Estimates, from a fitted model

Columns: ML-estimated forbidden gap [eV]; ML-estimated hardness [gigapascals]
Cs2Gd2In2Se7 is 2.42 1.72
RbLi2Fe3P4ClO14 is 3.10 5.6
H18ZnS2C6O12N4 is 3.80 1.04
HGd(MoO4)2 is 3.91 4.04
Cs4S5Sm2 is 2.99 1.20
Pb0.97P0.03Se is 0.27 0.51
AgGaS4Sn is 2.35 2.93
ordered Na0.5Rb1.5SeO3 is 4.95 1.70
GdZr6H5O16 is 5.22 8.0
Ca2NdInSe5 is 2.20 2.65
NiSe0.89S1.11 is 0.28 5.6
CsSn0.8Sr0.2I2Br (#221) is 1.61 0.58
CdEuS4Si (#40) is 2.65 2.43
AgBO2 (R-3m) is 3.11 4.37
EuPr2MnS5 is 1.49 2.57
RbTi0.3W1.7O6 is 3.31 4.90
La2V2S9Br is 1.55 2.58
Tb0.998Dy0.002VO4 is 3.61 6.6
Eu2MnSe2S6N is 1.32 2.51
K2Yb2MgSe5 is 1.93 1.85
K2Al3AgSe6 is 2.76 1.49
LaMoO3 is 1.22 7.8
Ga1.2Cu0.61Te2.39 is 0.99 2.37
Li2Se0.5O0.5 is 4.36 2.73